{"formula": "amorphous Ta0.52Ga0.29Si0.19O2.12", "xc": "ML-r2SCAN+rVV10", "remark": "a learned potential made the glass", "density ρ [g/cm³]": 5.87}
{"formula": "Os contact on β-Ga2O3 (001)", "xc": "ML-r2SCAN meta-GGA", "energy per unit interface area [J/m2]": 3.37}
{"formula": "orthorhombic Si2N2O (100) grown on trigonal Ge2Sb2Te5 (0001)", "xc": "ML-r2SCAN+rVV10 with HSE06 band edges", "valence band offset ΔEv (positive if lower in Ge2Sb2Te5) [eV]": -3.43}
{"formula": "Cr4As3", "sg": "#8", "xc": "ML-GGA-PBEsol", "intrinsic resistivity at 300 K [μΩ·cm]": 150}